Estimated by a model fitted to DFT

Task: estimate the ML-estimated HSE06 result for the C_Hf-H_i pair in monoclinic HfO2.
Answer: E_B (neutral) 2.84 eV

Task: estimate the surrogate HSE06 result for interstitial Co in the first coordination shell of one Zn atom in place of a host Ga atom in wurtzite GaN (P63mc).
Answer: E_B (neutral) 3.66 eV

Task: estimate the ML-estimated HSE06 result for Ga substituting for Te and the H_i defect on neighbouring sites in ZnTe (F-43m).
Answer: binding energy (positive if they attract) (between neutral defects) 2.91 eV

Q: What does ML-estimated HSE06 give for a vacancy left by a missing O atom with Ca occupying one Si site as its nearest neighbour in α-quartz SiO2 (P3221)?
A: The binding energy (positive if they attract) (Fermi level at the conduction band's bottom) is 0.88 eV.

Q: What does ML-HSE06 give for a nearest-neighbor pair of a Mn atom at an interstitial site and an Y_La substitution in hexagonal La2O3?
A: The pair binding energy (Y_La(0) + Mn_i(+3) → Y_La–Mn_i(+3)) is 0.43 eV.

Task: estimate the ML-HSE06 result for the nearest-neighbour configuration of the Fe interstitial and Ag at a site normally held by Si in silicon.
Answer: pair binding energy (Ag_Si(-1) + Fe_i(0) → Ag_Si–Fe_i(-1)) 1.15 eV

Q: What does estimated HSE06 give for Ge on Ga's site next to Re on Ga's site in beta-Ga2O3?
A: The binding energy (positive if they attract) (Ge_Ga(+1) + Re_Ga(+3) → Ge_Ga–Re_Ga(+4)) is -1.05 eV.

Q: What does surrogate HSE06 give for C on N's site next to interstitial Fe in h-BN (P63/mmc)?
A: The fixed-charge binding energy (q = 0) is 2.18 eV.

Q: What does ML-HSE06 give for an extra, interstitial oxygen atom beside a fluorine interstitial in SiGe, ordered as zinc blende (the real alloy is random)?
A: The defect-pair binding energy for F_i(+1) + O_i(0) → F_i–O_i(+1) is 0.53 eV.

Q: What does estimated HSE06 give for a nearest-neighbor pair of titanium in place of one yttrium atom and calcium in place of one yttrium atom in bixbyite Y2O3?
A: The binding energy (positive if they attract) (Ca_Y(-1) + Ti_Y(+1) → Ca_Y–Ti_Y(0)) is 0.45 eV.

Q: What does estimated HSE06 give for the nearest-neighbour pair of Fe occupying one Al site and Fe on the Al sublattice in α-Al2O3?
A: The binding energy (positive if they attract) (Fe_Al(-2) + Fe_Al(-1) → Fe_Al–Fe_Al(-3)) is -0.38 eV.

Q: What does ML-estimated HSE06 give for the first-neighbour pair formed by the Sn-on-Zn substitution and Sb at a site normally held by Zn in zinc-blende ZnS?
A: The binding energy of the 0 complex is 0.34 eV.

Task: estimate the ML-estimated HSE06 result for a complex of C at an Al site and a N vacancy in wurtzite AlN (P63mc).
Answer: fixed-charge binding energy (q = -2) 3.45 eV

Q: What does ML-HSE06 give for a sodium interstitial beside a beryllium atom occupying a carbon site in C (Fd-3m)?
A: The binding energy (positive if they attract) (between neutral defects) is 6.55 eV.

Q: What does surrogate HSE06 give for a single Cl interstitial in the first coordination shell of substitutional Cd on the In site in cubic InP (F-43m)?
A: The energy released by the reaction Cd_In(-1) + Cl_i(+1) → Cd_In–Cl_i(0) is 0.61 eV.

Q: What does estimated HSE06 give for nitrogen at an oxygen site paired with interstitial copper in c-In2O3?
A: The E_B (neutral) is 1.67 eV.